Machine-learning estimates, not calculations

Q: What does ML-estimated r2SCAN meta-GGA give for interstitial vanadium diffusion in MoS2 (P63/mmc) (bulk 2H, charge state +3)?
A: The migration barrier is 1.28 eV.